Q: What does ML-HSE06 hybrid DFT give for Li₁₃Zn₄N₇ (lithium zinc nitride) in No. 166?
A: The high-frequency relative permittivity is 4.9.

Q: What does ML-HSE06 hybrid DFT give for rubidium silicofluoride (Rb₂SiF₆) in No. 225?
A: The high-frequency relative permittivity is 1.9.

Task: estimate the ML-HSE06 hybrid DFT result for aluminium orthovanadate (AlVO₄) in No. 88.
Answer: high-frequency relative permittivity 4.5

Q: What does ML-HSE06 hybrid DFT give for VNiO3 in R-3?
A: The high-frequency relative permittivity is 6.1.

Task: estimate the ML-r²SCAN+U result for calcium metatantalate (CaTa₂O₆) in No. 12.
Answer: high-frequency relative permittivity 3.7

Q: What does ML-r2SCAN meta-GGA give for Li₂CdTiSe₄ (lithium cadmium titanium selenide) in No. 121?
A: The high-frequency dielectric constant ε∞ (r2SCAN) is 5.7.

Q: What does ML-r2SCAN meta-GGA give for FeTi3Nb2O12 in Cmmm?
A: The high-frequency relative permittivity is 7.2.

Task: estimate the ML-r²SCAN+U and HSE06 result for Cu₄Ni₂F₁₃ (copper nickel fluoride) in No. 22.
Answer: high-frequency relative permittivity 2.7

Q: What does ML-r2SCAN meta-GGA give for NaTaO₂ (sodium tantalum oxide) in No. 194?
A: The high-frequency relative permittivity is 7.3.

Q: What does ML-r2SCAN meta-GGA give for LiScS₂ (lithium scandium sulfide) in No. 227?
A: The high-frequency dielectric constant ε∞ (r2SCAN) is 6.1.

Task: estimate the ML-r2SCAN meta-GGA result for RaSrMo₃PdO₁₀ in No. 13.
Answer: high-frequency relative permittivity 5.3

Task: estimate the ML-HSE06 hybrid DFT result for Na₂TaNbS₄O₁₄ in No. 9.
Answer: high-frequency relative permittivity 3.1

Task: estimate the ML-r²SCAN+U and HSE06 result for Sr₂TaV₉CrO₂₃ in No. 14.
Answer: high-frequency relative permittivity 5.1

Task: estimate the ML-HSE06 hybrid DFT result for BeCrInSe₄ (beryllium chromium indium selenide) in No. 13.
Answer: high-frequency relative permittivity 9

Task: estimate the ML-HSE06 hybrid DFT result for Ge₅CaO₆ in No. 146.
Answer: high-frequency relative permittivity 4.7

Q: What does ML-r²SCANh give for InRe3O12 in R3m?
A: The high-frequency relative permittivity is 2.6.

Q: What does ML-r2SCAN meta-GGA give for NaZnGaF₆ (sodium zinc gallium fluoride) in No. 163?
A: The high-frequency dielectric constant ε∞ (r2SCAN) is 2.1.

Task: estimate the ML-HSE06 hybrid DFT result for Fr2PtF6 in Fm-3m.
Answer: high-frequency relative permittivity 2.3

Q: What does ML-r²SCAN and r²SCAN+rVV10 give for P₂BiS₂ in No. 12?
A: The high-frequency relative permittivity is 11.

Q: What does ML-r²SCAN and r²SCAN+rVV10 give for Zn₁₂Sb₈Se₂₁S₃ in No. 4?
A: The high-frequency relative permittivity is 8.

Task: estimate the ML-HSEsol result for InSi₄Te₇ in No. 1.
Answer: high-frequency relative permittivity 7.8

Q: What does ML-r2SCAN meta-GGA give for Ba2AuYO6 in C2/m?
A: The high-frequency relative permittivity is 5.1.

Task: estimate the ML-HSE06 hybrid DFT result for K₂MgSb(SH)S₃ in No. 2.
Answer: high-frequency relative permittivity 3.8

Task: estimate the ML-HSE06 hybrid DFT result for CrBiF10 in P21/c.
Answer: high-frequency relative permittivity 2.5